Task: estimate the ML-r2SCAN+rVV10 result for Ba6Ge2H11C9N3 (P-1).
Answer: mh 2.06 mₑ

Q: What does ML-r2SCAN give for LiGe2P3 (Cmc2_1)?
A: The ε∞ is 9.4.

Q: What does ML-r2SCAN give for a-Si0.93Al0.07O1.605N0.24 (remark: a learned potential made the glass)?
A: The estimated E_gap (incl. tail states) is 4.26 eV.

Task: estimate the ML-r2SCAN+U result for the (210) surface of K2TiF5 (Pnma) (from the bulk band edges).
Answer: ionization energy 3.80 eV